Learned estimates of DFT results (not first-principles results)

Mg5FeAu6 (space group #5) | ML-r2SCAN | density of states at the Fermi level with spin-orbit coupling: 0.339 per eV per atom
CaAg3Zn8 (space group #156) | ML-r2SCAN | R(450 nm): 69.4 %
Zn2GaB3 (space group #141) | ML-r2SCAN | resistivity–mean free path product along the worst axis: 34.5 ×10⁻¹⁶ Ω m²
K3Bi2Cl9 (space group #150) | ML-r2SCAN+rVV10 | hole DOS effective mass: 2.19 m₀
Si16Na32CaN14O6 (space group #2) | ML-r2SCAN+rVV10 shifted to the HSE06 gap | index of refraction at 589 nm: 2.52
V2CrCo3Ga2 (space group #224) | ML-r2SCAN | imaginary dielectric function ε_2 (interband only) at 5 eV: 8.00
CuAgGa2 (space group #160) | ML-r2SCAN | imaginary dielectric function ε_2 (interband only) at 0.5 eV: 79
NaBF4 (space group #63) | ML-r2SCAN | refraction index: 1.360
BaSnGe3O9 (space group #188), neutral oxygen vacancy defect | ML-r2SCAN | vacancy-induced change in total magnetic moment: -0.001 μ_B
Ba3Fe2GeAu4Se14 (space group #88) | ML-r2SCAN shifted to the HSE06 gap | zero-frequency electronic refractive index: 3.09
CdAsP (space group #156) | ML-r2SCAN+rVV10 | average speed of sound: 2.26 km/s
Mn9PtCo8Ge18 (space group #47) | ML-r2SCAN | min(E_non-FM) − E_FM: -9 meV per magnetic atom
NpTlIn4CuTe3Se6 (space group #5) | ML-r2SCAN+rVV10 | vibrational contribution to the free energy at 100 K: 11.0 meV/atom
Sc4MnGa2Co3Pt2 (space group #123) | ML-r2SCAN | root mean square (RMS) electron velocity on the Fermi surface: 3.93 ×10⁵ m/s
Zr3AgZn2 (space group #123) | ML-r2SCAN | DOS(E_F): 0.685 per eV per atom
Sr5O4Br2 (space group #72) | ML-r2SCAN | estimated min. direct gap (incl. SOC): 3.53 eV
HfNbMn (space group #74) | ML-r2SCAN | σ_abs/V for a small spherical nanoparticle in water at λ = 700–1350 nm: 3.49 μm²/μm³
Tl(0001) coating on SrF2(110) (fluorite structure) | ML-r2SCAN+rVV10 | interfacial separation: 3.02 Å
Ta3Sb/c-BN(001) | ML-r2SCAN with HSE06 band edges (remark: this method failed a lab check) | p-type barrier height: 2.62 eV
ZnSmAlS4 (space group Imma) | ML-r2SCAN | Frohlich coupling strength for holes: 1.62
Cs2RaAs2P6Pb2 (space group Cmcm) | ML-r2SCAN+rVV10 shifted to the HSE06 gap | η_max of an ideal 0.5 μm thick solar cell (direct transitions only): 18.5 %
Zn6RhO8 (space group Fm-3m) | ML-r2SCAN | imaginary dielectric function ε_2 (interband only) at 0.5 eV: 1.44
Mg4Ti4Al2NiO16 (space group Pbcn) | ML-r2SCAN shifted to the HSE06 gap | estimated blueshift of the absorption onset from the bandgap: 0.133 eV
HfMn4NiAg4Mo4 (space group Pmmm) | ML-r2SCAN | root mean square (RMS) electron velocity on the Fermi surface: 3.29 ×10⁵ m/s